# Estimates from a network trained on simulations for real and hypothetical materials (not first-principles results)

With ML-DFT-r2SCAN, we obtain for Al16Mg3Pt3Zn4 (Pm) an energy of formation of -0.30 eV/atom.
Calculations on the Al_Sn + Sn_Al antisite pair in Al3Sb4Sn (Pmmm) (charge: 0) with ML-DFT-r2SCAN yield an energy to exchange two nearby atoms of -0.09 eV.
Calculations on Ag9CaPdSr2Ti63 (Cm) with ML-DFT-r2SCAN yield a shear modulus of 42.4 GPa.
With ML-DFT-r2SCAN, we obtain for V3Si on AlGaSb2(110) an interface energy of 1.18 J/m².
With ML-DFT-r2SCAN, we obtain for Al8Sc5TiV5 (Fmm2) a shear modulus of 65 GPa.
Calculations on melilite-type Be2GeO7Y2 with ML-DFT-r2SCAN yield a mean lattice thermal conductivity with one isotope of each element at 300 K by the Boltzmann equation in r2SCAN of 5.6 W/(m K).
With ML-r2SCAN with hybrid band edges, we obtain for amorphous Ti0.7Si0.3O2 on monolayer WS2 (remark: a learned potential made the glass; this method failed a lab check) an electron barrier of 0.44 eV.
With ML-r2SCAN and r2SCAN+rVV10, we obtain for Hg2O4W (P-31m) a static permittivity of 14.4.
With ML-DFT-r2SCAN, we obtain for BaGaLaO4 (P2_1/c) (remark: without LO-TO splitting) a top optical phonon of 719 cm-1.
With ML-r2SCAN+rVV10, we obtain for chromium aluminum carbide (0001) on top of tin dioxide (100) (remark: this method failed a lab check) a work of separation of 3.82 J/m².
Calculations on a (201) slab of Ba3La2N6U (C2/m) (from the bulk band edges) with ML-DFT-HSE06 yield an ionization energy of 2.27 eV.
Calculations on palladium on a silicon(001) substrate with ML-r2SCAN with HSE06 band edges (remark: this method failed a lab check) yield an electron barrier of 0.58 eV.
With ML-DFT-r2SCAN, we obtain for the a-Al2O3/CuGa interface (remark: a learned potential made the glass; this method failed a lab check) an effective work function of 4.04 eV.
Calculations on 1L-α-In2Se3 (octahedral indium down) in contact with aluminum(100) with ML-r2SCAN+rVV10 yield a unrelaxed work of separation of 4.03 J/m².
With ML-HSE06+D3, we obtain for AcCd2Cu4HI4 (P-3m1) an energy of formation of -0.46 eV/atom.
With ML-DFT-r2SCAN, we obtain for cobalt on an InGaP2(110) substrate an interface energy of 1.35 J/m².
With ML-DFT-r2SCAN, we obtain for B3Hf2Os2Sb (Pnma) a plasma frequency of 2.37 eV.
Calculations on antisite calcium on the vanadium sublattice (Ca_V) in CaO6V2 (C2/m) with ML-DFT-HSE06 (remark: further charges may be stable) yield a transition level above valence band (0/-1) of 2.73 eV.
With ML-DFT-r2SCAN, we obtain for BiLiS2 (C2/c) a shear modulus of 22.6 GPa.
With ML-DFT-r2SCAN, we obtain for a (0001) slab of LuO3Sc (P6_3cm) an ionization energy of 5.79 eV.
Calculations on a (001) slab of Mn6NiPt (P4/mmm) with ML-DFT-r2SCAN yield an adsorption energy of F by r2SCAN of -1.55 eV.
Calculations on 1L-MoSSe (Se side down) in contact with vanadium nitride (100) with ML-r2SCAN+rVV10 yield a unrelaxed work of separation of 0.57 J/m².
Calculations on N9Nb2Ti7 (R-3m) with ML-DFT-r2SCAN yield a bulk modulus of 305 GPa.
With ML-DFT-r2SCAN, we obtain for GeN4Si2 (I-42d) a static permittivity of 8.8.
With ML-r2SCAN+rVV10 with HSE06 band edges, we obtain for Te on Sb's site in CdInSbTe (R3m) (remark: further charges may be stable) a transition level above valence band (+1/0) of 0.80 eV.
With ML-r2SCAN+U, we obtain for the (314) surface of FeGa(AsO4)2 (I-4) (from the bulk band edges) an ionization energy of 8.97 eV.
Calculations on Br8Dy4H3K (P-6m2) with ML-DFT-r2SCAN yield an energy of formation of -1.70 eV/atom.
Calculations on MnTi on amorphous HfO2 with 2 O/nm² between them with ML-DFT-r2SCAN (remark: a learned potential made the glass) yield a unrelaxed work of separation of 3.78 J/m².
With ML-DFT-HSE06, we obtain for AgBr6NbTl2 (P-1) an estimated band gap of 1.44 eV.
Calculations on monolayer PdSe2 on Cu(111) with ML-r2SCAN+rVV10 yield a unrelaxed work of separation of 1.87 J/m².
With ML-DFT-r2SCAN, we obtain for a neutral antimony vacancy defect (VSb) in IrSbSn (F-43m) (Sb-rich) a defect formation energy of 1.52 eV.
Calculations on At2UCl6 (Fdd2) with ML-r2SCAN+U yield a mean electron mass of 18.3 m_e.